Neural-network predictions

| formula | symmetry | functional | remark | result |
|---|---|---|---|---|
| Cs3ZnInSn3 | Cm, No. 8 | ML-DFT-r2SCAN | - | effective mass of holes 1.07 mₑ |
| Ti3Pd4Te4 | P-43m | ML-DFT-r2SCAN | - | modulus of elasticity in shear 29.5 GPa |
| Ti3Cu4 on ZnO(0001) | - | ML-DFT-r2SCAN | - | interface energy E_int -3.01 J m⁻² |
| Cu2SiO4 | I41/a, No. 88 | ML-DFT-r2SCAN | without LO-TO splitting | highest Γ-point phonon frequency 954 cm⁻¹ |